# Values estimated by a neural network for materials that may not exist (not first-principles results)

CaCdTe<sub>2</sub> (calcium cadmium telluride) (space group P-42<sub>1</sub>m) by ML-r²SCAN with spin–orbit coupling => valence-band spin-splitting energy 0.3 meV